Ba4InWReO12 (R3m, no. 160) / ML-HSE06 hybrid DFT / predicted smallest direct gap 3.55 eV
NaLaTeS (P21/m, no. 11) / ML-HSE06 hybrid DFT / predicted smallest direct gap 2.33 eV
MgHf4TiCo5Sb5Te (P3m1) / ML-HSE06+D3 / predicted smallest direct gap 1.27 eV
Ba10La2NpIn2S18 (P21/c, no. 14) / ML-HSE06 hybrid DFT / predicted smallest direct gap 2.56 eV
C22H27HfO6Cu (P1, no. 1) / ML-r2SCAN+rVV10 / predicted smallest direct gap 3.34 eV
ordered K0.75Na0.25CuO2 (Pna21, no. 33) / ML-HSE06 hybrid DFT / predicted smallest direct gap 2.75 eV
MgSc2SnSb4 (I-42m, no. 121) / ML-HSEsol / predicted smallest direct gap 0.95 eV
Sr3SiO5 (P-1) / ML-r2SCAN meta-GGA / predicted smallest direct gap 4.32 eV
Mn2O(SeO4) (C2/m, no. 12) / ML-GW (G0W0 from r2SCAN) / predicted smallest direct gap 2.87 eV
hexagonal MnScO3 / ML-r2SCAN meta-GGA / predicted smallest direct gap 1.08 eV
RbNa7P2O9 (P1, no. 1) / ML-r2SCANh / predicted smallest direct gap 5.11 eV
S23H14O (P-1, no. 2) / ML-r2SCAN+rVV10 / predicted smallest direct gap 2.76 eV
BaMgOsO6 (P312, no. 149) / ML-HSE06 hybrid DFT / predicted smallest direct gap 2.40 eV
BeCdIn4O8 (P2/m, no. 10) / ML-r2SCAN meta-GGA / predicted smallest direct gap 1.48 eV
Mg3Cr4(PO4)6 (P-1, no. 2) / ML-r2SCAN+U / predicted smallest direct gap 2.81 eV
LaIn3N4 (Cm, no. 8) / ML-HSE06 hybrid DFT / predicted smallest direct gap 1.28 eV
Sn3WO6 (P6322, no. 182) / ML-r2SCAN+rVV10 / predicted smallest direct gap 2.12 eV
Ge5Si7Bi2 (P3m1) / ML-HSE06 hybrid DFT / predicted smallest direct gap 0.81 eV
NiMoF8 (P21) / ML-r2SCAN+rVV10 / predicted smallest direct gap 1.90 eV
CdB2O4 (R-3, no. 148) / ML-HSE06 hybrid DFT / predicted smallest direct gap 5.43 eV
ordered Ca0.5Sr0.5Se (R-3m, no. 166) / ML-r2SCAN+rVV10 / predicted smallest direct gap 3.30 eV
Sc4N2S3 (Pnnm, no. 58) / ML-r2SCAN meta-GGA / predicted smallest direct gap 1.68 eV
ZnVMoO4 (C2/c, no. 15) / ML-r2SCAN+U+rVV10 / predicted smallest direct gap 1.46 eV
RbBiO3 (Pnma) / ML-r2SCAN meta-GGA / predicted smallest direct gap 1.18 eV
NaGa(NH2)4 (P21/c, no. 14) / ML-r2SCAN+rVV10 / predicted smallest direct gap 3.43 eV
C7H13ClO2Se2 (P21, no. 4) / ML-HSE06 hybrid DFT / predicted smallest direct gap 4.58 eV
MgAl2SnSb4 (I-42m) / ML-HSEsol / predicted smallest direct gap 1.23 eV
Pb3Ga3Ge2SbS14 (P321) / ML-r2SCAN meta-GGA / predicted smallest direct gap 1.99 eV
Ba2Ra4O9 (P-43m) / ML-r2SCAN meta-GGA / predicted smallest direct gap 2.34 eV
Cr4O5 (C2/m, no. 12) / ML-r2SCAN meta-GGA / predicted smallest direct gap 0.91 eV
Rb2Nb2P2Se11 (P21/m, no. 11) / ML-HSE06 hybrid DFT / predicted smallest direct gap 1.81 eV
Ba8EuAs5I3 (I-4) / ML-HSE06 hybrid DFT / predicted smallest direct gap 1.35 eV